Machine-learning estimates, not calculations

| Crystal | Symmetry | Case | Theory | Remark | Result |
|---|---|---|---|---|---|
| alpha-CaF2 | - | first-neighbour pair formed by an interstitial Cl atom and Cd on the Ca sublattice | ML-estimated HSE06 | - | binding energy of the pair in charge state -1 0.54 eV |
| hexagonal La2O3 | P-3m1 | S_O-V_O complex | ML-HSE06 | shallow levels aren't counted | E(+1/0) − E_VBM 4.31 eV |
| HfO2 | Pca21 | Y(i) in charge state +3, polar orthorhombic | surrogate r2SCAN | - | activation energy for migration 2.51 eV |
| rhombohedral LaAlO3 | - | I at a site normally held by O paired with P at a site normally held by Al at nearest-neighbour distance | ML-predicted HSE06 | - | charge-neutral pair binding energy 0.95 eV |